Estimated by a model fitted to DFT

Ba₂ZnSb₂(010) on top of SrO(100) by ML-predicted r²SCAN+rVV10 → ideal work of separation (W_sep) 0.55 J m⁻²
WN(10-10) on top of SrO(100) by ML-predicted r²SCAN+rVV10 (remark: this method failed a lab check: work of separation) → ideal work of separation (W_sep) 0.78 J m⁻²
hexagonal Co(0001) on top of FeNi₃(110) by ML-predicted r²SCAN+rVV10 → ideal work of separation (W_sep) 4.22 J m⁻²
HfTe₂(0001) on top of PdCu₃(111) by ML-predicted r²SCAN+rVV10 → ideal work of separation (W_sep) 1.13 J m⁻²
DyH₂(110) on top of LuTaO₄(010) by ML-predicted r²SCAN+rVV10 (remark: this method failed a lab check: work of separation) → ideal work of separation (W_sep) 1.11 J m⁻²
LaOF(100) on top of KBr(110) by ML-predicted r²SCAN+rVV10 → ideal work of separation (W_sep) 0.42 J m⁻²
Os(0001) on top of InAs(110) by ML-predicted r²SCAN+rVV10 (remark: this method failed a lab check: work of separation) → ideal work of separation (W_sep) 2.44 J m⁻²
Pm-3m TmAu(111) on P63/mmc AlTi4N3(0001) by ML-predicted r²SCAN+rVV10 → ideal work of separation (W_sep) 3.19 J m⁻²